Machine-learning estimates, not calculations

## ZnO, defect pair of substitutional B on the Zn site and substitutional In on the Zn site
ML-HSE06 results
E_b (E_F at the VBM, energy cost of separating the pair): -0.36 eV

## alpha-Al2O3 in R-3c, Fe on Al's site next to Hf on Al's site
estimated HSE06 results
E_b (Fe_Al (q = -1) + Hf_Al (q = -1) -> (Fe_Al–Hf_Al) (q = -2), energy cost of separating the pair): 1.17 eV

## rutile GeO2, fluorine–chlorine complex (FO–ClO)
ML-HSE06 results
E_b (Cl_O (q = +1) + F_O (q = +1) + 2 e⁻ -> (Cl_O–F_O) (q = 0), energy cost of separating the pair): 0.04 eV

## β-Ga2O3 in C2/m, In on Ga's site next to interstitial Li
ML-estimated HSE06 results
E_b (In_Ga (q = 0) + Li_i (q = +1) -> (In_Ga–Li_i) (q = +1), energy cost of separating the pair): 0.03 eV

## alpha-quartz SiO2 in #154, hafnium–arsenic complex (HfSi–AsSi)
ML-predicted HSE06 results
E_b (As_Si (q = +1) + Hf_Si (q = 0) -> (As_Si–Hf_Si) (q = +1), energy cost of separating the pair): 0.26 eV

## anatase (TiO2), cobalt–silver complex (Co_i–Ag_Ti)
ML-HSE06 results
E_b (Ag_Ti (q = 0) + Co_i (q = +3) -> (Ag_Ti–Co_i) (q = +3), energy cost of separating the pair): 0.47 eV

## 4H-SiC, nitrogen–selenium complex (N_i–Se_C)
surrogate HSE06 results
E_b (Se_C (q = +2) + N_i (q = +1) -> (Se_C–N_i) (q = +3), energy cost of separating the pair): -1.53 eV

## InGaZnO4 in #10, vacancy–barium complex (VIn–BaIn), ordered alloy
ML-predicted HSE06 results
E_b (Ba_In (q = -1) + V_In (q = -3) -> (Ba_In–V_In) (q = -4), energy cost of separating the pair): -0.53 eV

## monoclinic HfO2 in #14, iron–nitrogen complex (Fe_i–N_O)
ML-HSE06 results
E_b (Fermi level at the host's own trapped hole's level, energy cost of separating the pair): -3.07 eV

## h-BN, lithium–boron complex (Li_i–B_N)
ML-HSE06 results
E_b (E_F at midgap, energy cost of separating the pair): 1.24 eV

## zinc blende SiGe, oxygen–manganese complex (OSi–MnGe), ordered alloy
surrogate HSE06 results
E_b (Mn_Ge (q = 0) + O_Si (q = 0) -> (Mn_Ge–O_Si) (q = 0), energy cost of separating the pair): 1.31 eV

## zinc-blende GaSb in F-43m, Ni on Ga's site next to a vacancy of Sb
estimated HSE06 results
E_b (neutral defects, energy cost of separating the pair): 1.18 eV